Properties predicted by machine learning for known or invented materials (not first-principles results)

At the ML-r²SCAN+rVV10 with HSE06 band edges level, InS(100) with an AgCl(100) overlayer shows a conduction band discontinuity ΔEc (positive if higher in AgCl) of 1.23 eV.

At the ML-r²SCAN+rVV10 with HSE06 band edges level, Pnnm RuSb2(101) on R-3m Sr2NI(0001) shows a conduction band discontinuity ΔEc (positive if higher in RuSb2) of -0.70 eV.

According to ML-r²SCAN+rVV10 with HSE06 band edges, antiperovskite Ca3SbN(110) with a MgO(100) overlayer has a conduction band discontinuity ΔEc (positive if higher in MgO) of 1.27 eV.

According to ML-r²SCAN+rVV10 with HSE06 band edges, AgGaS2(101) with a NaBr(110) overlayer, fit 2 has a conduction band discontinuity ΔEc (positive if higher in NaBr) of 1.48 eV.

According to ML-r²SCAN+rVV10 with HSE06 band edges, F-43m AlSb(111)B on P63/mmc MoS2(0001) has a conduction band discontinuity ΔEc (positive if higher in AlSb) of 1.02 eV.

At the ML-r²SCAN+rVV10 with HSE06 band edges level, KMnF3(110) with a RuIn3(101) overlayer shows a conduction band discontinuity ΔEc (positive if higher in RuIn3) of -2.15 eV.

According to ML-r²SCAN+rVV10 with HSE06 band edges, Si3Ge(110) [diamond structure (100)] with a CuInSe2(110) overlayer has a conduction band discontinuity ΔEc (positive if higher in CuInSe2) of -0.50 eV.

At the ML-r²SCAN+rVV10 with HSE06 band edges level, F-43m GaN(110) on I-42d CuInS2(110) shows a conduction band discontinuity ΔEc (positive if higher in GaN) of 0.72 eV.

According to ML-r²SCAN+rVV10 with HSE06 band edges, LaOCl(001) with a PbTi3O7(100) overlayer has a conduction band discontinuity ΔEc (positive if higher in PbTi3O7) of -0.57 eV.

According to ML-r²SCAN+rVV10 with HSE06 band edges, R-3c Al2O3(0001) on P-3m1 Pd3P2S8(0001) has a conduction band discontinuity ΔEc (positive if higher in Al2O3) of 5.65 eV.

At the ML-r²SCAN+rVV10 with HSE06 band edges level, trigonal SiO2(01-11) with a KBr(100) overlayer, fit 3 shows a conduction band discontinuity ΔEc (positive if higher in KBr) of -0.14 eV.

At the ML-r²SCAN+rVV10 with HSE06 band edges level, P63/mmc BN(0001) on Cmc21 Ge2ON2(110) shows a conduction band discontinuity ΔEc (positive if higher in BN) of 2.06 eV.

At the ML-r²SCAN+rVV10 with HSE06 band edges level, Ca2Ta2O7(100) with a Rb2O(111) overlayer shows a conduction band discontinuity ΔEc (positive if higher in Rb2O) of 0.96 eV.

At the ML-r²SCAN+rVV10 with HSE06 band edges level, Pnnm RuP2(101) on Pm-3m SrTiO3(100) shows a conduction band discontinuity ΔEc (positive if higher in RuP2) of 0.14 eV.

At the ML-r²SCAN+rVV10 with HSE06 band edges level, HgCdO2(100) with a CuScS2(11-20) overlayer shows a conduction band discontinuity ΔEc (positive if higher in CuScS2) of 1.42 eV.

At the ML-r²SCAN+rVV10 with HSE06 band edges level, SiO2(001) (P4_12_12) with an Y2O3(110) overlayer, fit 2 shows a conduction band discontinuity ΔEc (positive if higher in Y2O3) of -0.62 eV.